Surrogate-model predictions

1. I4/mmm Tb2O2Te(102) on R-3m NaInSe2(01-12): ML-predicted r²SCAN+rVV10 work of separation 0.6 J/m^2
2. tetragonal yttrium disilicide (001) on tetragonal potassium uranate (001): ML-predicted r²SCAN+rVV10 (remark: this method failed a lab check: work of separation) work of separation 0.4 J/m^2
3. orthorhombic tin tungstate (010) on pyroxene-type BiGaO3(010): ML-predicted r²SCAN+rVV10 work of separation 1.2 J/m^2
4. monoclinic arsenic telluride (001) on orthorhombic Sr2SnS4(010): ML-predicted r²SCAN+rVV10 work of separation 0.4 J/m^2
5. rhombohedral lanthanum aluminate (11-20) on monoclinic scandium tantalate (110): ML-predicted r²SCAN+rVV10 work of separation 2.1 J/m^2
6. Pnma MoGe2(001) on Pbcn W2C(101): ML-predicted r²SCAN+rVV10 work of separation 4.5 J/m^2
7. hexagonal hafnium(0001) on trigonal discandium carbide (0001): ML-predicted r²SCAN+rVV10 work of separation 3.2 J/m^2
8. orthorhombic diniobium carbide (100) on face-centered cubic silver(110): ML-predicted r²SCAN+rVV10 work of separation 2.7 J/m^2
9. tetragonal iron platinum (001) on rhombohedral PdCoO2(0001): ML-predicted r²SCAN+rVV10 work of separation 4.7 J/m^2
10. P4/mbm RbAlF4(100) on F-43m InSb(100): ML-predicted r²SCAN+rVV10 work of separation 0.4 J/m^2
11. body-centered cubic sodium(100) on tetragonal ditungsten boride (101): ML-predicted r²SCAN+rVV10 work of separation 1.4 J/m^2
12. orthorhombic aluminum titanate (010) on cubic germanium(111): ML-predicted r²SCAN+rVV10 work of separation 1.2 J/m^2
13. rhombohedral PtTe(0001) on PbFCl-type lanthanum fluorosulfide (001): ML-predicted r²SCAN+rVV10 (remark: this method failed a lab check: work of separation) work of separation 0.4 J/m^2
14. L12 trinickel silicide (110) on tetragonal tin dioxide (101): ML-predicted r²SCAN+rVV10 (remark: this method failed a lab check: work of separation) work of separation 2.5 J/m^2
15. hexagonal beryllium(0001) on rhombohedral strontium cyanamide (01-12): ML-predicted r²SCAN+rVV10 (remark: this method failed a lab check: work of separation) work of separation 0.8 J/m^2
16. cubic aluminum antimonide (110) on sulvanite-type copper tantalum telluride (110): ML-predicted r²SCAN+rVV10 work of separation 0.7 J/m^2
17. gold(111) on a C-terminated Ti3AlC(111) substrate: ML-predicted r²SCAN+rVV10 (remark: this method has passed no lab check, and failed one on pairs that react) work of separation 2.6 J/m^2
18. antifluorite diiridium phosphide (100) on orthorhombic yttrium monosilicide (111): ML-predicted r²SCAN+rVV10 work of separation 4.7 J/m^2
19. rhombohedral bismuth(0001) on B3 beryllium telluride (111)A: ML-predicted r²SCAN+rVV10 (remark: this method failed a lab check: work of separation) work of separation 0.4 J/m^2
20. α-V3S(110) on tetragonal InGaSb2(100) [zincblende (110)]: ML-predicted r²SCAN+rVV10 (remark: this method failed a lab check: work of separation) work of separation 1.6 J/m^2
21. CsCl-type YAg(110) on FeSi-type PdGa(100): ML-predicted r²SCAN+rVV10 work of separation 2.6 J/m^2
22. tetragonal tantalum arsenide (001) on orthorhombic Ti6Ge5(010): ML-predicted r²SCAN+rVV10 work of separation 2.7 J/m^2
23. Im-3m Nb(110) on I4/mcm Ta5Si3(110): ML-predicted r²SCAN+rVV10 work of separation 4.4 J/m^2
24. I4/mmm MoSi2(001) on I4/mmm Ca4As2O(001): ML-predicted r²SCAN+rVV10 (remark: this method failed a lab check: work of separation) work of separation 1.2 J/m^2
25. orthorhombic platinum monogermanide (011) on hexagonal strontium(10-10): ML-predicted r²SCAN+rVV10 work of separation 2.2 J/m^2
26. cubic iridium(110) on cubic Laves phase YPt2(111): ML-predicted r²SCAN+rVV10 work of separation 4.8 J/m^2
27. CrB-type tantalum monoboride (111) on orthorhombic Pd3B(001): ML-predicted r²SCAN+rVV10 work of separation 4.1 J/m^2
28. orthorhombic Pd3S(001) on cubic carbon(111): ML-predicted r²SCAN+rVV10 (remark: this method failed a lab check: work of separation) work of separation 3.3 J/m^2
29. tetragonal tantalum tetratelluride (100) on full-Heusler Co2MnAl(111): ML-predicted r²SCAN+rVV10 work of separation 2.2 J/m^2
30. cubic gallium arsenide (110) on 4H-CdBr2(0001) [4H polytype]: ML-predicted r²SCAN+rVV10 work of separation 0.2 J/m^2
31. face-centered cubic platinum(111) on L12 VRh3(111): ML-predicted r²SCAN+rVV10 work of separation 4.9 J/m^2
32. rhombohedral boron subarsenide (10-11) on B1 sodium iodide (100): ML-predicted r²SCAN+rVV10 work of separation 0.4 J/m^2